- AlInN2(010) [wurtzite (10-10)]/Zn2PN3(100) heterojunction: ML-r²SCAN+rVV10 with HSE06 band edges ΔEv (AlInN2 relative to Zn2PN3) -0.01 eV
- hexagonal MoTe2(0001)/Sr2SnS4(100) heterojunction: ML-r²SCAN+rVV10 with HSE06 band edges ΔEv (MoTe2 relative to Sr2SnS4) 0.66 eV
- R-3c Al2O3(01-12) on R-3m TlSbTe2(10-14): ML-r²SCAN+rVV10 with HSE06 band edges ΔEv (Al2O3 relative to TlSbTe2) -3.70 eV
- NaF(100)/SrTiO3(100) heterojunction: ML-r²SCAN+rVV10 with HSE06 band edges ΔEv (NaF relative to SrTiO3) -2.66 eV
- rhombohedral Al2O3(01-12)/Cu2O(111) heterojunction: ML-r²SCAN+rVV10 with HSE06 band edges ΔEv (Al2O3 relative to Cu2O) -2.75 eV
- R3m GeTe(11-20) on Pnma GdGaO3(100): ML-r²SCAN+rVV10 with HSE06 band edges (remark: 4f levels left out) ΔEv (GeTe relative to GdGaO3) 3.97 eV
- Sr2Ta2O7(010)/CuBS2(110) heterojunction: ML-r²SCAN+rVV10 with HSE06 band edges ΔEv (Sr2Ta2O7 relative to CuBS2) -1.76 eV
- AgScSe2(10-14)/CuInSe2(110) heterojunction: ML-r²SCAN+rVV10 with HSE06 band edges ΔEv (AgScSe2 relative to CuInSe2) 0.05 eV
- F-43m CuI(110) on Pm-3m BaSnO3(110): ML-r²SCAN+rVV10 with HSE06 band edges ΔEv (CuI relative to BaSnO3) 2.39 eV
- Fm-3m KBr(100) on Pm-3m BaSnO3(110), fit 2: ML-r²SCAN+rVV10 with HSE06 band edges ΔEv (KBr relative to BaSnO3) 0.25 eV
- Rb2P3(001)/hexagonal MoTe2(0001) heterojunction: ML-r²SCAN+rVV10 with HSE06 band edges ΔEv (Rb2P3 relative to MoTe2) 0.89 eV
- Te(10-10)/CsGeI3(11-20) heterojunction, fit 2: ML-r²SCAN+rVV10 with HSE06 band edges ΔEv (Te relative to CsGeI3) 0.47 eV
- R3m InSe(0001) on F-43m ZnSe(100): ML-r²SCAN+rVV10 with HSE06 band edges ΔEv (InSe relative to ZnSe) -0.65 eV
- I-43m Ca4Al6O13(100) on F-43m AlSb(100): ML-r²SCAN+rVV10 with HSE06 band edges ΔEv (Ca4Al6O13 relative to AlSb) -3.58 eV
- P63/mmc InGaO3(0001) on P63mc CdS(10-10), fit 2: ML-r²SCAN+rVV10 with HSE06 band edges ΔEv (InGaO3 relative to CdS) -1.63 eV
- MgF2(110)/Cu2ZnGeS4(110) heterojunction, fit 2: ML-r²SCAN+rVV10 with HSE06 band edges ΔEv (MgF2 relative to Cu2ZnGeS4) -5.52 eV